Assume the ML-estimated smallest direct gap of CsBa₀.₉₄Hg₀.₀₆AsS₄ is 3.20 eV.

Assume the ML-estimated smallest direct gap of Cd₀.₉₂Cu₀.₀₈O is 1.58 eV.